ML estimates for known or invented materials

We ran ML-r2SCAN+rVV10 with HSE06 band edges on the rhombohedral GeTe (11-20)/orthorhombic PbZrO3 (011) heterojunction and found that its valence-band offset (GeTe minus PbZrO3) is 2.57 eV.

We ran ML-r2SCAN+rVV10 with HSE06 band edges on the trigonal MgBr2 (0001)/tetragonal PbTiO3 (100) heterojunction and found that its valence-band offset (MgBr2 minus PbTiO3) is -1.94 eV.

We ran ML-r2SCAN+rVV10 with HSE06 band edges on the orthorhombic Ba2ZnAs2 (110)/tetragonal LaOBr (001) heterojunction, lattice match 2 and found that its valence-band offset (Ba2ZnAs2 minus LaOBr) is 4.46 eV.

When F-43m AlP(100) on I-43d Bi4Ge3O12(100) is calculated with ML-r2SCAN+rVV10 with HSE06 band edges, the valence-band offset (AlP minus Bi4Ge3O12) is 1.60 eV.

We ran ML-r2SCAN+rVV10 with HSE06 band edges on P-3m1 HfS2(0001) on F-43m GaP(110) and found that its valence-band offset (HfS2 minus GaP) is -1.02 eV.

We ran ML-r2SCAN+rVV10 with HSE06 band edges on the C-type Lu2O3 (100)/cubic AlP (110) heterojunction and found that its valence-band offset (Lu2O3 minus AlP) is -1.88 eV.

When the tetragonal CaHCl (001)/cubic CsCl (110) heterojunction is calculated with ML-r2SCAN+rVV10 with HSE06 band edges, the valence-band offset (CaHCl minus CsCl) is -0.36 eV.

We ran ML-r2SCAN+rVV10 with HSE06 band edges on the rhombohedral PrAlO3 (0001)/orthorhombic Bi2TeO5 (100) heterojunction (remark: 4f levels left out) and found that its valence-band offset (PrAlO3 minus Bi2TeO5) is -1.00 eV.

When F-43m GaSb(110) on Pnma Sb2S3(100) is calculated with ML-r2SCAN+rVV10 with HSE06 band edges, the valence-band offset (GaSb minus Sb2S3) is 1.42 eV.

When the orthorhombic SrHfO3 (001)/cubic Cu3NbS4 (110) heterojunction is calculated with ML-r2SCAN+rVV10 with HSE06 band edges, the valence-band offset (SrHfO3 minus Cu3NbS4) is -1.85 eV.

When the trigonal SnS2 (0001)/trigonal Pd3P2S8 (0001) heterojunction is calculated with ML-r2SCAN+rVV10 with HSE06 band edges, the valence-band offset (SnS2 minus Pd3P2S8) is -0.17 eV.

We ran ML-r2SCAN+rVV10 with HSE06 band edges on the tetragonal Cu2ZnGeSe4 (101)/tetragonal BaTiO3 (100) heterojunction and found that its valence-band offset (Cu2ZnGeSe4 minus BaTiO3) is 2.15 eV.

We ran ML-r2SCAN+rVV10 with HSE06 band edges on the rhombohedral B (01-12)/tetragonal Ga2AsP (001) [zincblende (100)] heterojunction and found that its valence-band offset (B minus Ga2AsP) is 0.32 eV.

We ran ML-r2SCAN+rVV10 with HSE06 band edges on the hexagonal GaS (0001)/zircon-type HfSiO4 (100) heterojunction and found that its valence-band offset (GaS minus HfSiO4) is 3.00 eV.

When P4mm PbTiO3(100) on P21/c Ag2SiS3(001) is calculated with ML-r2SCAN+rVV10 with HSE06 band edges, the valence-band offset (PbTiO3 minus Ag2SiS3) is -0.41 eV.

We ran ML-r2SCAN+rVV10 with HSE06 band edges on the triclinic HfZrO4 (001) [baddeleyite (001)]/rhombohedral LaCuO2 (01-12) heterojunction and found that its valence-band offset (HfZrO4 minus LaCuO2) is -1.43 eV.

When the rhombohedral MgPdF6 (01-12)/cubic TiPtSn (110) heterojunction is calculated with ML-r2SCAN+rVV10 with HSE06 band edges, the valence-band offset (MgPdF6 minus TiPtSn) is -3.11 eV.

We ran ML-r2SCAN+rVV10 with HSE06 band edges on the monoclinic As2Te3 (100)/cubic BaZrO3 (100) heterojunction and found that its valence-band offset (As2Te3 minus BaZrO3) is 1.44 eV.

When Fm-3m NaCl(110) on I-4 ZnAl2Se4(100) is calculated with ML-r2SCAN+rVV10 with HSE06 band edges, the valence-band offset (NaCl minus ZnAl2Se4) is -0.56 eV.

We ran ML-r2SCAN+rVV10 with HSE06 band edges on the tetragonal Zr3GeO8 (001)/orthorhombic LaOS (201) heterojunction and found that its valence-band offset (Zr3GeO8 minus LaOS) is -3.35 eV.

We ran ML-r2SCAN+rVV10 with HSE06 band edges on the cubic AlSb (110)/cubic GaN (100) heterojunction and found that its valence-band offset (AlSb minus GaN) is 1.86 eV.

We ran ML-r2SCAN+rVV10 with HSE06 band edges on P31c Ge3N4(10-10) on Fm-3m Cs2ZrCl6(100) and found that its valence-band offset (Ge3N4 minus Cs2ZrCl6) is 1.75 eV.

We ran ML-r2SCAN+rVV10 with HSE06 band edges on the antifluorite K2Te (110)/tetragonal PbTiO3 (100) heterojunction and found that its valence-band offset (K2Te minus PbTiO3) is 1.38 eV.

We ran ML-r2SCAN+rVV10 with HSE06 band edges on the kesterite Cu2ZnGeTe4 (100)/tetragonal Cu2S (101) heterojunction and found that its valence-band offset (Cu2ZnGeTe4 minus Cu2S) is 0.62 eV.